Within ML-r2SCAN, MnNa2Se2 (Ibam) is found to have a static ε_r of 8.9. W2GaSc3O12 (C2) was studied in ML-r²SCAN+U, with HSE06's ε∞, where its static ε_r equals 28.7. SnMn2F6 (P-31m) was studied in ML-r²SCAN+U+rVV10 and HSE06, where its static ε_r equals 18.7. Ca2SeO5 (I4mm) was studied in ML-r2SCAN, where its static ε_r equals 8.7. TlAtO3 (R3m) was studied in ML-r2SCAN, where its static ε_r equals 36.2. Within ML-r²SCAN+rVV10, Y3SbO6 (Cmc2_1) is found to have a static ε_r of 17.5. Ag3Ti3K2Cs25As14 (R3c) was studied in ML-r2SCAN, where its static ε_r equals 11.6. Mg2GaWO6H5Se2 (Pm) was studied in ML-r²SCAN and r²SCAN+rVV10, where its static ε_r equals 7.3. C11H9N3O2S (P21) was studied in ML-r²SCAN+U, with HSE06's ε∞, where its static ε_r equals 4.06. Y2TiP4O15 (P2_12_12) was studied in ML-r2SCAN, where its static ε_r equals 8.7. Within ML-r2SCAN, lutetium orthophosphate (I-4) is found to have a static ε_r of 5.92. Within ML-r²SCAN+U and HSE06, NiSn2F6 (P-3) is found to have a static ε_r of 15.3. Within ML-r²SCAN and r²SCAN+rVV10, InK2SbO5 (Pnma) is found to have a static ε_r of 10.1. Within ML-r²SCAN and r²SCAN+rVV10, In5GaS6 (P-3m1) is found to have a static ε_r of 16.3. Ag5YSr2Se6 (C2/m) was studied in ML-r²SCAN and r²SCAN+rVV10, where its static ε_r equals 15.3. Within ML-HSE06, CuMgGd2O6 (Ibca) is found to have a static ε_r of 16.0.